{"formula": "hexagonal Na6HgSe4", "sg": "P63mc", "xc": "ML-r2SCAN+rVV10 and r2SCAN", "magnitude of the piezoelectric charge constant under hydrostatic pressure [pC/N]": 4.75}
{"formula": "Na2CoGeO4", "sg": "Pmn21", "xc": "ML-r2SCAN+U and HSE06", "magnitude of the piezoelectric charge constant under hydrostatic pressure [pC/N]": 4.12}
{"formula": "tetragonal CaSiAg2Te2S2", "sg": "P-4m2", "xc": "ML-r²SCAN", "magnitude of the piezoelectric charge constant under hydrostatic pressure [pC/N]": 1.40}
{"formula": "orthorhombic HfGeTe3Se", "sg": "Cmc21", "xc": "ML-r2SCAN+rVV10 and r2SCAN", "magnitude of the piezoelectric charge constant under hydrostatic pressure [pC/N]": 6.39}
{"formula": "Ag2CdSiS4", "sg": "Pmn21", "xc": "ML-r²SCAN", "magnitude of the piezoelectric charge constant under hydrostatic pressure [pC/N]": 0.61}
{"formula": "BaZn(BO3)F", "sg": "Cm", "xc": "ML-r²SCAN", "magnitude of the piezoelectric charge constant under hydrostatic pressure [pC/N]": 1.61}
{"formula": "rhombohedral Y2TaO5", "sg": "R3m", "xc": "ML-r²SCAN", "magnitude of the piezoelectric charge constant under hydrostatic pressure [pC/N]": 2.77}
{"formula": "rhombohedral In7S10", "sg": "R32", "xc": "ML-r2SCAN+rVV10 and r2SCAN", "magnitude of the piezoelectric charge constant under hydrostatic pressure [pC/N]": 0.41}
{"formula": "orthorhombic TaBi9RhO16", "sg": "Fmm2", "xc": "ML-r²SCAN", "magnitude of the piezoelectric charge constant under hydrostatic pressure [pC/N]": 17.51}
{"formula": "orthorhombic CsH2PO4", "sg": "Fdd2", "xc": "ML-r²SCAN", "magnitude of the piezoelectric charge constant under hydrostatic pressure [pC/N]": 0.94}
{"formula": "orthorhombic BiDyO3", "sg": "Pna21", "xc": "ML-r²SCAN", "magnitude of the piezoelectric charge constant under hydrostatic pressure [pC/N]": 21.61}
{"formula": "hexagonal TcMoS4", "sg": "P-6m2", "xc": "ML-r2SCAN+rVV10 and r2SCAN", "magnitude of the piezoelectric charge constant under hydrostatic pressure [pC/N]": 0.14}
{"formula": "AgMg2GaO4", "sg": "I-42m", "xc": "ML-r²SCAN", "magnitude of the piezoelectric charge constant under hydrostatic pressure [pC/N]": 0.00}
{"formula": "orthorhombic BaHgGeSe4", "sg": "Ama2", "xc": "ML-r2SCAN+rVV10 and r2SCAN", "magnitude of the piezoelectric charge constant under hydrostatic pressure [pC/N]": 1.32}
{"formula": "monoclinic RaSr2HfGe5O15", "sg": "C2", "xc": "ML-r²SCAN", "magnitude of the piezoelectric charge constant under hydrostatic pressure [pC/N]": 2.19}
{"formula": "orthorhombic Ca5In4Se4S7", "sg": "Imm2", "xc": "ML-r2SCAN+rVV10 and r2SCAN", "magnitude of the piezoelectric charge constant under hydrostatic pressure [pC/N]": 1.70}
{"formula": "Cs2Cu3Au3S4", "sg": "Cm", "xc": "ML-r²SCAN", "magnitude of the piezoelectric charge constant under hydrostatic pressure [pC/N]": 1.93}
{"formula": "monoclinic CaCu2SiSe2S2", "sg": "P21", "xc": "ML-r²SCAN", "magnitude of the piezoelectric charge constant under hydrostatic pressure [pC/N]": 3.63}
{"formula": "hexagonal K6SrSe4", "sg": "P63mc", "xc": "ML-r2SCAN+rVV10 and HSE06", "magnitude of the piezoelectric charge constant under hydrostatic pressure [pC/N]": 9.57}
{"formula": "BaHgPdSe4", "sg": "Ama2", "xc": "ML-r2SCAN+rVV10 and r2SCAN", "magnitude of the piezoelectric charge constant under hydrostatic pressure [pC/N]": 1.90}
{"formula": "cubic Cr3Sr7O13Cl", "sg": "F-43c", "xc": "ML-r2SCAN+U and HSE06", "magnitude of the piezoelectric charge constant under hydrostatic pressure [pC/N]": 0.17}
{"formula": "SrCa2Ga2Se6", "sg": "Cmc21", "xc": "ML-r2SCAN+rVV10 and r2SCAN", "magnitude of the piezoelectric charge constant under hydrostatic pressure [pC/N]": 1.94}
{"formula": "tetragonal Ag2CoGeO4", "sg": "I-4", "xc": "ML-r²SCAN", "magnitude of the piezoelectric charge constant under hydrostatic pressure [pC/N]": 0.01}
{"formula": "rhombohedral ZnInGaSe2Te2", "sg": "R3m", "xc": "ML-r²SCAN", "magnitude of the piezoelectric charge constant under hydrostatic pressure [pC/N]": 1.86}